Estimated by a model fitted to DFT

Co in P63/mmc, C migration by the vacancy mechanism, hcp, on Co's site, paired with a vacancy of Co; ML-r2SCAN; migration barrier: 1 eV
HfSiO4 in I41/amd, Se migration by the vacancy mechanism, zircon-type, on O's site, paired with a vacancy of O, charge 0; surrogate HSE06; migration barrier: 4.21 eV
AlN in P63mc, Hf migration by the interstitial mechanism, wurtzite, charge 0; ML-estimated r2SCAN; migration barrier: 1.86 eV
4H-silicon carbide in P6<sub>3</sub>mc, no. 186, P diffusing interstitially, q = +5; ML-predicted r2SCAN; migration barrier: 2.94 eV
bcc molybdenum in Im-3m, no. 229, v<sub>Mo</sub>-mediated In<sub>Mo</sub> diffusion; ML-r2SCAN; migration barrier: 1.69 eV
cuprite cuprous oxide in Pn-3m, no. 224, Ga diffusing interstitially, q = +1; ML-predicted HSE06; migration barrier: 0.5 eV
zinc-blende indium phosphide in F-43m, no. 216, Nb diffusing interstitially, q = 0; ML-HSE06; migration barrier: 1.24 eV
bixbyite scandium oxide in Ia-3, no. 206, Nb diffusing interstitially, q = +1; ML-HSE06; migration barrier: 2.09 eV
BAs in F-43m, Hf migration by the interstitial mechanism, zinc-blende, charge +2; ML-estimated HSE06; migration barrier: 2.07 eV
YF3 in Pnma, Cu migration by the interstitial mechanism, orthorhombic, charge +1; ML-estimated HSE06; migration barrier: 1.14 eV
zinc-blende ZnSe in F-43m, no. 216, v<sub>Se</sub>-mediated Te<sub>Se</sub> diffusion, q = 0; estimated r2SCAN; migration barrier: 2.35 eV
orthorhombic nickel monosilicide in Pnma, no. 62, v<sub>Si</sub>-mediated Hf<sub>Si</sub> diffusion; estimated r2SCAN; migration barrier: 1.88 eV
zinc-blende aluminum arsenide in F-43m, no. 216, Sb diffusing interstitially, q = +1; ML-estimated r2SCAN; migration barrier: 1.1 eV
rutile tin dioxide in P4<sub>2</sub>/mnm, no. 136, Cr diffusing interstitially, q = +1; ML-predicted r2SCAN; migration barrier: 0.48 eV
tetragonal tin monoxide in P4/nmm, no. 129, S diffusing interstitially, q = 0; ML-estimated r2SCAN; migration barrier: 0.85 eV
ZrO2 in P21/c, Cu migration by the vacancy mechanism, monoclinic, on Zr's site, paired with a vacancy of Zr, charge -6; surrogate HSE06; migration barrier: 2.52 eV
SiO2 in P3221, Fe migration by the interstitial mechanism, α-quartz, charge 0; estimated HSE06; migration barrier: 0.29 eV
fluorite-type calcium fluoride in Fm-3m, no. 225, v<sub>Ca</sub>-mediated Cu<sub>Ca</sub> diffusion, q = -2; surrogate r2SCAN; migration barrier: 1.84 eV
zinc-blende ZnS in F-43m, no. 216, v<sub>S</sub>-mediated Si<sub>S</sub> diffusion, q = -2; surrogate r2SCAN; migration barrier: 2.82 eV
diamond-cubic silicon in Fd-3m, no. 227, v<sub>Si</sub>-mediated In<sub>Si</sub> diffusion, q = +1; surrogate r2SCAN; migration barrier: 2.1 eV
hcp ruthenium in P6<sub>3</sub>/mmc, no. 194, v<sub>Ru</sub>-mediated S<sub>Ru</sub> diffusion; ML-estimated r2SCAN; migration barrier: 1.76 eV
polar orthorhombic hafnium oxide in Pca2<sub>1</sub>, no. 29, v<sub>O</sub>-mediated C<sub>O</sub> diffusion, q = +2; surrogate HSE06; migration barrier: 1.49 eV
GaAs in F-43m, Co migration by the interstitial mechanism, zinc-blende, charge +2; ML-estimated r2SCAN; migration barrier: 0.55 eV
LiTaO3 in R3c, As migration by the interstitial mechanism, rhombohedral, charge +1; ML-r2SCAN; migration barrier: 1.11 eV
bixbyite indium oxide in Ia-3, no. 206, v<sub>O</sub>-mediated C<sub>O</sub> diffusion, q = -2; ML-estimated r2SCAN; migration barrier: 2.49 eV
CdTe in F-43m, Co migration by the interstitial mechanism, zinc-blende, charge -1; surrogate r2SCAN; migration barrier: 0.53 eV
fcc iridium in Fm-3m, no. 225, v<sub>Ir</sub>-mediated Pt<sub>Ir</sub> diffusion; ML-predicted r2SCAN; migration barrier: 2.55 eV
bulk 2H-tungsten diselenide in P6<sub>3</sub>/mmc, no. 194, Be diffusing interstitially, q = 0; ML-r2SCAN; migration barrier: 0.99 eV
fcc platinum in Fm-3m, no. 225, v<sub>Pt</sub>-mediated Cr<sub>Pt</sub> diffusion; ML-estimated r2SCAN; migration barrier: 1.21 eV
zinc-blende boron nitride in F-43m, no. 216, Cr diffusing interstitially, q = +1; ML-estimated r2SCAN; migration barrier: 2.15 eV
β-gallium oxide in C2/m, no. 12, v<sub>O</sub>-mediated Se<sub>O</sub> diffusion, q = 0; ML-r2SCAN; migration barrier: 3.65 eV
zinc-blende gallium phosphide in F-43m, no. 216, Ge diffusing interstitially, q = +1; surrogate r2SCAN; migration barrier: 1.04 eV